Estimates, from a fitted model

# ML-estimated fundamental band gap [electron volts]; ML-estimated formation energy [eV atom⁻¹]; ML-estimated compression modulus [GPa]; ML-estimated atomic volume [Å³]; ML-estimated high-frequency permittivity
Ga2NiSe4: 1.17 -0.66 39 22.4 8
Re2N2ClI9: 1.21 -0.08 12 35.0 6.6
Ga4Cu16Ge3Se7S12: 1.67 -0.46 76 18.93 7.9
MnSbO3: 2.48 -1.79 120 12.34 4.5
Sr3Bi1.06P0.776O0.05N0.194: 0.90 -1.12 40 32.5 9
AgLiCdSiS4: 2.96 -0.85 54 21.3 4.9
In0.99Cu1.01Se2.1: 1.01 -0.53 56 24.3 7.8
La2ZrO5: 4.97 -3.83 130 15.59 4.2
CaCrSnP3O12: 2.91 -2.56 80 12.52 2.9
P2Se2O3 (space group I-4c2): 3.67 -1.21 12 21.4 3.5
Cs3N: 1.02 -0.11 10 43.8 5.7
Ag2ZrF2(SO3)2: 3.53 -1.82 37 14.17 3.3
AgY(TeO3)2: 3.39 -1.74 53 15.44 4.3
KTaAs2S7: 1.92 -0.66 18 24.4 6.1
CeOSbP2: 0.63 -1.58 67 20.6 12
MnCuSF: 2.54 -1.42 80 14.57 5.9